ML estimates (not calculations):

CaAu2F8 in P21/c, at 300 K by ML-DFT (r2SCAN) => percentage of lattice thermal conductivity from wave-like tunnelling 23
amorphous Zr57Co39Si4 by ML-DFT (r2SCAN) (remark: a learned potential made the glass) => mean coordination 12